Estimated by a model fitted to DFT

surrogate HSE06 hybrid DFT run on wurtzite AlN [P63mc], Ga on N's site next to Si on Al's site (remark: shallow levels aren't counted) finished: trap depth Ec − Et (+2/+1) = 4.07 eV
ML-HSE06 hybrid DFT run on zinc blende Si0.5Ge0.5 [#216], phosphorus–barium defect pair (PSi–BaSi), modeled as an ordered alloy (remark: shallow levels aren't counted) finished: trap depth Ec − Et (0/−1) = 0.49 eV
estimated HSE06 hybrid DFT run on C [#227], sulfur–lanthanum defect pair (SC–LaC) (remark: shallow levels aren't counted) finished: trap depth Ec − Et (0/−1) = 0.89 eV
estimated HSE06 hybrid DFT run on zinc-blende GaAs [F-43m], O on As's site next to interstitial Li (remark: shallow levels aren't counted) finished: trap depth Ec − Et (+2/0) = 0.89 eV
ML-HSE06 hybrid DFT run on α-Al2O3 [#167], oxygen–chlorine defect pair (O_i–Cl_O) (remark: shallow levels aren't counted) finished: trap depth Ec − Et (+2/+1) = 7.35 eV
ML-predicted HSE06 hybrid DFT run on monoclinic Ga2O3, zinc–tellurium defect pair (ZnGa–TeO) (remark: shallow levels aren't counted) finished: trap depth Ec − Et (+1/−1) = 2.05 eV
estimated HSE06 hybrid DFT run on diamond-cubic Ge [Fd-3m], As on Ge's site next to interstitial vanadium (V, which isn't a vacancy) (remark: shallow levels aren't counted) finished: trap depth Ec − Et (+2/+1) = 0.45 eV
ML-estimated HSE06 hybrid DFT run on wurtzite GaN [P63mc], Lu on Ga's site next to Mo on Ga's site (remark: shallow levels aren't counted) finished: trap depth Ec − Et (+3/+2) = 2.4 eV
estimated HSE06 hybrid DFT run on 4H-CSi [#186], lithium–fluorine defect pair (Li_i–F_i) (remark: shallow levels aren't counted) finished: trap depth Ec − Et (+2/0) = 2.58 eV
surrogate HSE06 hybrid DFT run on wurtzite OZn, carbon–carbon defect pair (CZn–CZn) (remark: shallow levels aren't counted) finished: trap depth Ec − Et (+2/+1) = 0.5 eV
ML-estimated HSE06 hybrid DFT run on InGaZnO4 [P2/m], Sc on Zn's site next to interstitial F, an ordered alloy (remark: shallow levels aren't counted) finished: trap depth Ec − Et (+1/0) = 2.46 eV